Surrogate-model predictions for known or invented materials (not first-principles results)

| compound | symmetry | method | result |
|---|---|---|---|
| Co$_4$Al$_{13}$ | #12 | ML-DFT-r2SCAN | ω$_p$ 2.9 eV |
| LiGeBr3 | R3c | ML-r2SCAN and r2SCAN+rVV10 | static dielectric constant 12 |